Within ML-r²SCAN+rVV10, cubic ZnS(110) on monoclinic Li3TaO4(001) (remark: this method failed a lab check) is found to have a work per unit area to separate the interface into two free surfaces of 0.59 J m-2.
hexagonal MoS2(0001) on monoclinic Pd5B2(100) was studied in ML-r²SCAN+rVV10 (remark: this method failed a lab check), where its work per unit area to separate the interface into two free surfaces equals 1.20 J m-2.
Within ML-r²SCAN+rVV10, the (201) surface of Tl2HgSe2 [Pbam] is found to have an IP of 4.56 eV.
the interface of KTaO3 with KTaxSb1−xO3 (x = 0.5), pseudomorphic on Ba0.5Pb0.5TiO3(001) was studied in an ML model of a dielectric-dependent hybrid + SOC (remark: this method failed a lab check), where its conduction-band offset (KTa0.5Sb0.5O3 minus KTaO3) equals 1.04 eV.
orthorhombic BaGdCuSeS2 [No. 63] was studied in ML-HSE06, where its estimated energy gap equals 2.03 eV.
melt-quenched amorphous Ta2O5-SiO2 (molar ratio 49.3:50.7) was studied in ML-r²SCAN+rVV10 (remark: a learned potential made the glass), where its density ρ equals 5.72 g/cm^3.
A zirconium vacancy in tetragonal Zn2GeZrP4 [No. 82] was studied in ML-r²SCAN with HSE06 band edges (remark: further charges may be stable), where its transition level ε(+/0) measured from the VBM equals 0.48 eV.
the CoSn2/ZnO(10-10) interface was studied in ML-r²SCAN with HSE06 band edges (remark: this method failed a lab check), where its Schottky barrier Φn equals -0.02 eV.
monoclinic Zr3W2Si7 [No. 10] was studied in ML-r²SCAN, where its plasma frequency ωp equals 2.77 eV.
A neutral gold vacancy in triclinic La6Ni5RhAu2 [No. 2] (Au-rich) was studied in ML-r²SCAN, where its defect formation energy equals 1.73 eV.
orthorhombic LaPrS3 [No. 62] was studied in ML-r²SCAN and r²SCAN+rVV10, where its electronic part of the relative permittivity (εel) equals 7.12.
Within ML-r²SCAN, a (10-12) slab of hexagonal Nb4AlC2 [No. 194] is found to have a WF of 3.72 eV.